Predictions of a model fitted to DFT for known or invented materials.

When triclinic Bi8O28PdSi7 (#1) is calculated with ML-r²SCAN, the bulk modulus is 65 GPa.

When a (101)-oriented orthorhombic BaTe3Zr surface (#62) is calculated with an ML model of the study of adsorption in HSE06 (starting from r2SCAN+rVV10's structures), the adsorption energy of CO by HSE06 is -0.48 eV.

When a (010)-oriented orthorhombic Ba2Pt5Sn3 surface (#72) is calculated with ML-r²SCAN, the surface energy is 0.75 J/m².

We ran an ML model of the study of adsorption in HSE06+D4 (starting from r2SCAN's structures) on a (0001)-oriented rhombohedral CoHf2 surface (#166) and found that its adsorption energy of O by HSE06+D4 is -3.37 eV.

When the Co(0001)/Ta-terminated Ta2AlC(0001) (211 MAX type) interface is calculated with ML-r2SCAN+rVV10 (remark: this method failed a lab check), the work of separation is 5.34 J/m².

We ran ML-r2SCAN+rVV10 on non-crystalline 55SiO2·45HfO2 (remark: a learned potential made the glass) and found that its formation energy is -3.26 eV/atom.

We ran ML-r2SCANh on CsCa2Hf2TlF14 (Cmcm) and found that its electronic permittivity is 2.30.

We ran ML-HSE on monoclinic K2NaPaS4 (#10) and found that its predicted band gap is 2.75 eV.

We ran ML-r²SCAN on tetragonal GaTaO4 (gallium orthotantalate) (#88) and found that its energy of formation is -2.66 eV per atom.

When an Y(0001) contact to GaTe monolayer is calculated with ML-r2SCAN+rVV10 with HSE06 band edges (remark: this method failed a lab check), the electron barrier is 1.00 eV.

We ran ML-r²SCAN on tetragonal HfInMgRh (#99) and found that its energy of formation is -0.54 eV per atom.

When hexagonal BrGeHO (#186) is calculated with ML-r2SCAN and r2SCAN+rVV10, the electronic permittivity is 4.10.

We ran ML-r2SCAN+rVV10 with HSE06 band edges on the orthorhombic Cu2GeTe3(101)/hexagonal WSe2(0001) contact (remark: this method failed a lab check) and found that its electron barrier is 0.70 eV.

When the (012) surface of Y3InSe6 (Pnnm) is calculated with ML-r2SCAN+rVV10, the ionization potential is 5.58 eV.

We ran ML-r2SCAN+rVV10 on the Au(111)/CaWO4(001) (scheelite type) interface (remark: this method failed a lab check) and found that its work of separation is 0.43 J/m².

We ran ML-DD-RSH-CAM on a Pt-on-N antisite defect (Pt_{N}) in tetragonal MgN7P3Pt (#122) (remark: further charges may be stable) and found that its transition level above valence band (0/-1) is 2.69 eV.

When the CoAl(110)/CuAlO2(01−12) (delafossite type) interface is calculated with ML-r2SCAN+rVV10 with HSE06 band edges, the electron barrier is 1.84 eV.

We ran ML-r²SCAN on a FePt/HfO2 stack (remark: a learned potential made the glass) and found that its unrelaxed work of separation is 1.86 J/m².

When the β-Al1.5In0.25Ga0.25O3/β-AlIn0.25Ga0.75O3 heterojunction, (001) orientation, at the in-plane lattice constant of β-In0.25Ga1.75O3 is calculated with an ML model of a dielectric-dependent hybrid + spin-orbit coupling (remark: this method failed a lab check), the electron barrier from the first layer into the second is -0.33 eV.

We ran ML-r²SCAN on a GaTa/Al2O3 stack (remark: a learned potential made the glass; this method failed a lab check) and found that its effective work function is 4.14 eV.

When non-crystalline Si0.57Al0.43O1.211N0.383 is calculated with ML-HSE (remark: a learned potential made the glass), the predicted gap with tail states is 4.65 eV.

When an AgCa/ZrO2 stack, with 7 interfacial O atoms per nm² is calculated with ML-r²SCAN (remark: a learned potential made the glass; this method failed a lab check), the effective work function is 3.74 eV.

When a HfSiS contact to α-In2Se3 monolayer (tetrahedral In down) is calculated with ML-r2SCAN+rVV10 with HSE06 band edges (remark: this method failed a lab check), the electron barrier is 0.68 eV.

We ran ML-r²SCAN on a neutral Se vacancy in Mg2HgCdSe4 (I-42m) (Se-rich) and found that its defect formation energy is 2.49 eV.

We ran ML-HSE on a (001)-oriented orthorhombic AuCsLa2Se4 surface (#63) (from the bulk band edges) and found that its ionization potential is 5.08 eV.

When Hf8FeNiPd2O8 (P-6m2) is calculated with ML-r²SCAN, the plasma frequency is 2.75 eV.

We ran ML-HSE06 + spin-orbit coupling on Si0.65625Ge0.34375/Si0.75Ge0.25 on Si0.75Ge0.25(110) (remark: this method failed a lab check) and found that its hole barrier from the first layer into the second is 0.10 eV.

We ran ML-r2SCAN+U and HSE06 on triclinic Cr2Li3O5 (#2) and found that its static permittivity is 16.4.

When triclinic MoO6V3 (#1) is calculated with ML-r2SCAN+U+rVV10, the predicted band gap is 0.64 eV.

When Cmcm TiSi2(001) on F-43m BeSe(110), fit 2 is calculated with ML-r2SCAN+rVV10 (remark: this method failed a lab check), the work of separation is 0.58 J/m².

When La on the Sc site (La_{Sc}) in monoclinic SbScSe3 (#11) (under the most favorable growth conditions for the defect) is calculated with ML-r2SCAN+rVV10 with HSE06 band edges (remark: further charges may be stable), the formation energy with Fermi level in mid gap is 0.76 eV.

When Pm-3m RuAl(110) on I41/amd InVO4(100) is calculated with ML-r2SCAN+rVV10 with HSE06 band edges (remark: this method failed a lab check), the electron barrier is 0.46 eV.